Machine-learning estimates, not calculations

We ran ML-predicted HSE06 hybrid DFT on the (Ta_{Ga}–B_{Ga}) defect complex in GaN and found that its E_bind ((B_{Ga}-Ta_{Ga})[2+] formed from B_{Ga}[0] + Ta_{Ga}[2+], > 0 is attractive) is 0.24 eV.

When the (Si_{Ga}–As_{O}) defect complex in monoclinic Ga2O3 is calculated with estimated HSE06 hybrid DFT, the E_bind ((As_{O}-Si_{Ga})[2+] formed from As_{O}[+] + Si_{Ga}[+], > 0 is attractive) is -0.48 eV.

We ran estimated r2SCAN meta-GGA on migration of the Te interstitial in monoclinic HfO2 (q=+2) and found that its migration barrier is 2.31 eV.

We ran ML-predicted HSE06 hybrid DFT on the (Nb_{Al}–Li_{Al}) defect complex in α-Al2O3 and found that its E_bind ((Li_{Al}-Nb_{Al})[-] formed from Li_{Al}[2-] + Nb_{Al}[+], > 0 is attractive) is 1.2 eV.

We ran ML-estimated HSE06 hybrid DFT on the (C_{i}–P_{Si}) defect complex in Si and found that its E_bind ((P_{Si}-C_{i})[-] formed from P_{Si}[+] + C_{i}[-] + e⁻, > 0 is attractive) is 1.11 eV.

We ran surrogate HSE06 hybrid DFT on the (Cl_{i}–W_{Al}) defect complex in AlN (remark: shallow levels aren't counted) and found that its double acceptor level (-/2-) above Ev is 5.32 eV.

We ran ML-estimated HSE06 hybrid DFT on K on Hf's site next to W on Hf's site in HfZrO4 in Pc (an ordered alloy) and found that its E_bind ((K_{Hf}-W_{Hf})[6-] formed from K_{Hf}[3-] + W_{Hf}[3-], > 0 is attractive) is -0.89 eV.

We ran ML-predicted HSE06 hybrid DFT on the (Be_{i}–Cl_{C}) defect complex in zinc blende SiC (remark: shallow levels aren't counted) and found that its double donor level (2+/+) above Ev is 1.66 eV.

We ran ML-estimated HSE06 hybrid DFT on the (Li_{i}–P_{Si}) defect complex in quartz (SiO2) in P3_221 (remark: shallow levels aren't counted) and found that its transition level (0/2-) above Ev is 7.59 eV.

When the (Mn_{Zr}–C_{Zr}) defect complex in monoclinic ZrO2 in P2_1/c is calculated with ML-predicted HSE06 hybrid DFT (remark: shallow levels aren't counted), the donor level (+/0) above Ev is 1.31 eV.

When the (Hf_{Ge}–Cl_{O}) defect complex in alpha-quartz GeO2 is calculated with surrogate HSE06 hybrid DFT, the E_bind (neutral pair from neutral constituents, > 0 is attractive) is 0.16 eV.

We ran ML-estimated HSE06 hybrid DFT on the (Si_{In}–Be_{Zn}) defect complex in InGaZnO4 in P2/m (alloy in an ordered configuration) and found that its E_bind (EF at the VBM, > 0 is attractive) is 0.01 eV.

When Zn on B's site next to interstitial Fe in h-BN is calculated with ML-estimated HSE06 hybrid DFT, the E_bind ((Zn_{B}-Fe_{i})[-] formed from Zn_{B}[-] + Fe_{i}[0], > 0 is attractive) is 0.79 eV.

When the (Nb_{W}–Ga_{W}) defect complex in 2H-WS2 is calculated with ML-estimated HSE06 hybrid DFT, the E_bind ((Ga_{W}-Nb_{W})[2-] formed from Ga_{W}[-] + Nb_{W}[-], > 0 is attractive) is -0.55 eV.

We ran ML-estimated HSE06 hybrid DFT on the (H_{i}–Mo_{Al}) defect complex in AlAs and found that its E_bind (EF at the VBM, > 0 is attractive) is -0.45 eV.